TiW₃ (Fm3̄m) | ML-r²SCAN | mean linear thermal expansion at 300 K 5.3 ppm/K
KGaSn₉O₁₆ (P4̄3n) | ML-r²SCAN, quasi-harmonic to first order | mean linear thermal expansion at 300 K by r2SCAN 6.1 10⁻⁶/K
AlGaGeTe (Pna2₁) | ML-r²SCAN, quasi-harmonic to first order | mean linear thermal expansion at 300 K by r2SCAN 7.3 10⁻⁶/K
Sc3InO2 (Pmmn) | ML-r²SCAN, quasi-harmonic to first order | mean linear thermal expansion at 300 K by r2SCAN 10.8 10⁻⁶/K
Ti₂ON₂ (C2/m) | ML-r²SCAN, quasi-harmonic to first order | mean linear thermal expansion at 300 K by r2SCAN 7.4 10⁻⁶/K
ThCoC (P3̄m1) | ML-r²SCAN | mean linear thermal expansion at 300 K 6.3 ppm/K
Sc₄Mg₃Pt (P4/mmm) | ML-r²SCAN, quasi-harmonic to first order | mean linear thermal expansion at 300 K by r2SCAN 13.1 10⁻⁶/K
GaMnB₂ (P6̄m2) | ML-r²SCAN, quasi-harmonic to first order | mean linear thermal expansion at 300 K by r2SCAN 11.8 10⁻⁶/K
Sr₄LiHf₂AlO₁₀ (Pbca) | ML-r²SCAN, quasi-harmonic to first order | mean linear thermal expansion at 300 K by r2SCAN 10.6 10⁻⁶/K
HfZrSe2S2 (Aem2) | ML-r²SCAN+rVV10 | mean linear thermal expansion at 300 K 11.4 ppm/K
Na₄CP₂O₇·2H₂O (P4̄) | ML-r²SCAN, quasi-harmonic to first order | mean linear thermal expansion at 300 K by r2SCAN 22.6 10⁻⁶/K
Cu2AsO4 (P-1) | ML-r²SCAN | mean linear thermal expansion at 300 K 11.8 ppm/K